These notes report only estimates from a machine-learned model of what the named methods would give, not calculations or measurements. Some random noise has been added.

For the incremental binding energy (separate cluster and interstitial minus the combined complex, all neutral) of interstitial N trapped by the vacancy-dopant cluster Sn4V in germanium, ML-estimated HSE06 yields about 2.9 eV.
Question: For F on Si's site next to Ta on Ge's site in zinc-blende SiGe (F-43m, an ordered alloy), what is the binding energy E_b (positive = bound) for neutral pair from neutral constituents in ML-estimated HSE06? Answer: about 2.5 eV.
ML-estimated HSE06 predicts the binding energy (positive if they attract) (between neutral defects) for Co on Si's site next to Cu on Si's site in diamond cubic Si (Fd-3m) to be 0.06 eV.
In the ML-estimated HSE06 description of interstitial Ag next to interstitial Co in diamond-cubic Ge (Fd-3m), the association energy for neutral pair from neutral constituents (positive means attraction) is about 0.8 eV.
